Estimated by a model fitted to DFT

BN (F-43m), Re at a site normally held by B directly beside a vacancy on the N sublattice by estimated HSE06 (remark: shallow levels aren't counted) → thermodynamic charge transition level (+3/+2) from the valence band 0.76 eV
alpha-quartz SiO2, complex of Be at a Si site and Ge in place of one Si atom by ML-predicted HSE06 (remark: shallow levels aren't counted) → location of ε(+1/0) above the valence band edge 0.39 eV
polar orthorhombic HfO2, W on Hf's site next to interstitial H by surrogate HSE06 (remark: shallow levels aren't counted) → thermodynamic +2/+1 level above the valence band 3.3 eV
4H-SiC, Cl in place of one C atom next to a N atom occupying a Si site by estimated HSE06 (remark: shallow levels aren't counted) → transition level for +2/+1 relative to the VBM 2.19 eV
wurtzite GaN, Na_Ga-Be_i pair by estimated HSE06 (remark: shallow levels aren't counted) → transition level above valence band (+1/0) 0.41 eV
alpha-Al2O3 (R-3c), Zr-on-Al substitution with Ta on the Al sublattice as its nearest neighbour by estimated HSE06 (remark: shallow levels aren't counted) → ε(0/-1) referenced to the valence band edge 6.86 eV
HfZrO4 (Pc), nearest-neighbor pair of a Li interstitial and a Cu atom occupying a Zr site, an ordered alloy by estimated HSE06 (remark: shallow levels aren't counted) → +1/0 level, VBM-referenced 0.68 eV
monoclinic ZrO2, first-neighbour pair formed by Hf at a site normally held by Zr and Ba on the Zr sublattice by ML-estimated HSE06 (remark: shallow levels aren't counted) → transition level above valence band (0/-2) 1.59 eV
rutile GeO2 (P42/mnm), Na_Ge-Ti_Ge pair by ML-predicted HSE06 (remark: shallow levels aren't counted) → E(-1/-2) − E_VBM 1.46 eV
zinc-blende BAs, Al occupying one B site next to one H atom in an interstitial position by ML-predicted HSE06 (remark: shallow levels aren't counted) → +1/0 thermodynamic level (from VBM) 0.83 eV
diamond, scandium replacing a carbon atom paired with a carbon atom at an interstitial site by ML-estimated HSE06 (remark: shallow levels aren't counted) → energy of the -1/-2 transition above the valence band top 4.72 eV
anatase TiO2 (I41/amd), 1NN complex of one Li atom in place of a host Ti atom with Y at a site normally held by Ti by estimated HSE06 (remark: shallow levels aren't counted) → transition level above valence band (0/-1) 1.28 eV